## Ti0.43Hf0.39Nb0.18O2.09 glass
ML-r²SCAN+rVV10 results
remark: a learned potential made the glass
Young's modulus: 123 GPa

## Ge0.875Sn0.125/Si0.59375Ge0.40625 on Sn0.5Ge0.5(001)
ML-HSE06 + spin-orbit coupling results
remark: this method failed a lab check
electron barrier from the first layer into the second: -0.11 eV

## TlInSe2(100) [I4/mcm]/ZnFe2O4(100) [Fd-3m] heterojunction
ML-r²SCAN+rVV10 with HSE06 band edges results
valence offset (film less substrate): 1.58 eV

## Ti0.86Si0.14O2 glass
ML-r²SCAN with HSE06's shift results
remark: a learned potential made the glass; this method failed a lab check
estimated Tauc gap: 4.09 eV